Properties predicted by machine learning for materials that may not exist

With ML-DFT-r2SCAN, we obtain for the interchange of one Al atom and one Cu atom in Al2CuCo (Cmme, No. 67) (charge: 0) an energy cost of swapping two nearby atoms of 1.05 eV.

With ML-DFT-r2SCAN, we obtain for a Pd2Rh5Cr(310) slab (Im-3m, No. 229) a ΔE_NH3* (r2SCAN) of -1.10 eV.

Calculations on amorphous Ta48C26Al26 oxide with ML-DFT-r2SCAN (remark: a learned potential made the glass) yield a DC dielectric constant of 10.7.

Calculations on AgAlSe2O8 (P-3m1, No. 164) with ML-DFT-r2SCAN yield a conduction-band effective mass of 0.48 mₑ.